Machine-learned estimates follow: all values approximate what the named method would give, and none is a calculation or measurement. Some random noise has been added.

Method: surrogate HSE06; property: total cluster binding energy; structure: a vacancy with one S and two Te on neighbouring lattice sites in Si (remark: all defects neutral); value: about 8.1 eV.
For a defect pair in Si (Fd-3m) with As on the Si sublattice next to a single Sn atom replacing Si, the defect binding energy (pair and separate parts all uncharged, positive means bound) expected from surrogate HSE06 is 0.3 eV.
For a single In atom replacing Ge as a nearest neighbour of the Be_Si substitutional defect in SiGe, ordered as zinc blende (the real alloy is random), surrogate HSE06 gives the binding energy (energy released when two neutral defects form a neutral pair) as 0.60 eV.
In the surrogate HSE06 description of the dopant-decorated vacancy S3V in Ge after capturing interstitial Mo (remark: all defects neutral), the interstitial-to-cluster binding energy is 2.2 eV.
